Machine-learning estimates (not first-principles results)

ML-revTPSS run on ZrAlZn3Ga3 (P-6m2) finished: net spin moment = 0.00 Bohr magnetons per atom
ML-r²SCAN run on intermetallic Hf4CoIr3 (Pmmm, no. 47) finished: transport spin polarisation = 15 %
ML-r2SCAN with HSE06 band edges run on AgCuCdSiTe4 (I-4, no. 82), Ag vacancy defect (Vac_Ag), growth conditions most conducive to defect formation (remark: further charges may be stable) finished: E_f(q = 0, EF = E_VBM) = 0.5 eV
ML-r2SCAN+rVV10 run on yttrium scandium vanadium sulfide Y6ScV5S3 (P4mm, no. 99) finished: transverse sound velocity = 3.0 km s⁻¹
ML-r2SCAN+rVV10 run on Os(0001) [P6_3/mmc]/Hf2Ge(112) [I4/mcm] interface finished: work function difference (film minus the substrate) = 1.6 eV
ML-r²SCAN run on Be2Cu4AsN3 (P-4m2) finished: bulk modulus of elasticity = 156 GPa
ML-r2SCAN+rVV10 run on Si7H9PO2 (P-1, no. 2) finished: estimated direct-gap volume deformation potential aV = 1.7 eV
ML-r²SCAN run on intermetallic ZnMn5 (Cmmm, no. 65) finished: D(EF) = 0.55 per eV per atom